Learned estimates of DFT results for known or invented materials (not calculations).

With ML-HSE06 hybrid DFT, we obtain for the (101̄1) rhombohedral Ba₃(NbO₄)₂ surface in R3̄m (from the bulk band edges) an ionisation energy of 5.66 eV. With ML-RPBE, we obtain for the (1 0 0) orthorhombic Mg₄Ni₅Be surface in Cmmm a RPBE Ead(CO) of -1.72 eV.